Formula, Space group, Theory, Abbe number (νd)
NaLaCaF6, P-6, ML-r2SCAN shifted to the HSE06 gap, 101
C4H8ClP5, P2, ML-r2SCAN+rVV10 shifted to the HSE06 gap, 20.7
monoclinic ZnCN2 (zinc carbodiimide), P21/c, ML-r2SCAN+rVV10 shifted to the HSE06 gap, 29.6
Bi2ZrO5, Pnma, ML-r2SCAN shifted to the HSE06 gap, 15.2
triclinic C11H6Br2FN, P-1, ML-r2SCAN+rVV10 shifted to the HSE06 gap, 16.4
Mg4PbO6, R-3c, ML-r2SCAN shifted to the HSE06 gap, 21.2
trigonal AcAs2K3O8, P-3m1, ML-r2SCAN shifted to the HSE06 gap, 54.3
orthorhombic Al4NbO10Po, Pbam, ML-r2SCAN shifted to the HSE06 gap, 13.8
triclinic AlO3Rh, P1, ML-r2SCAN+rVV10 with independent particles and HSE06's gap, 15.4
Y2NiPtO6, R-3m, ML-r2SCAN+U shifted to the HSE06 gap, 23.3
triclinic AgBrCl10PbRb5Y, P-1, ML-r2SCAN shifted to the HSE06 gap with spin–orbit coupling, 27.1
hexagonal C9H14PbN5S3, P63/m, ML-r2SCAN+rVV10 shifted to the HSE06 gap, 13.4
triclinic Al3GeMgO9Tl, P-1, ML-r2SCAN shifted to the HSE06 gap, 31.8
monoclinic AlGa3N4, Cm, ML-r2SCAN with independent particles and HSE06's gap, 28.7
monoclinic CoO12S4Sr3, Cm, ML-r2SCAN+U shifted to the HSE06 gap, 50.3
triclinic CaS9Sn3Sr2, P-1, ML-r2SCAN+rVV10 shifted to the HSE06 gap, 12.2
Zr4O7(O2), P1, ML-r2SCAN shifted to the HSE06 gap, 40.3
Rb3Ca2NpO6, C2/m, ML-r2SCAN shifted to the HSE06 gap, 37.5
HfV2O7, Pa-3, ML-r2SCAN+U shifted to the HSE06 gap, 18.0
Cs2Mn(SeO4)F3, P222, ML-r2SCAN+U shifted to the HSE06 gap, 46.6
tetragonal CaCoF6Ni, P42nm, ML-r2SCAN+U shifted to the HSE06 gap, 73
rhombohedral Ca2F2O3Se, R3c, ML-r2SCAN shifted to the HSE06 gap, 47.3
triclinic C20H12Ag3N2O12, P-1, ML-r2SCAN+rVV10 shifted to the HSE06 gap, 14.8
orthorhombic AsMgMnO4, Pnma, ML-r2SCAN+U shifted to the HSE06 gap, 39.5
orthorhombic GaI8InSr, P2221, ML-r2SCAN shifted to the HSE06 gap with spin–orbit coupling, 10.5
monoclinic F6KPuRb2, P21/c, ML-r2SCAN shifted to the HSE06 gap, 76
tetragonal K2O2Pt, I4/mmm, ML-r2SCAN shifted to the HSE06 gap, 11.8
triclinic C18H32Cl2N12O4Zn, P-1, ML-r2SCAN+rVV10 shifted to the HSE06 gap, 33.3
BiVO3, C2/c, ML-r2SCAN+U shifted to the HSE06 gap, 11.2
Sr3La2Ti2H4Br8Cl16, P21/c, ML-r2SCAN+rVV10 shifted to the HSE06 gap, 12.4
hexagonal O7P2Ru, P63/m, ML-r2SCAN+U shifted to the HSE06 gap, 10.9
triclinic CoF13I2Zn2, P-1, ML-r2SCAN+U shifted to the HSE06 gap, 31.5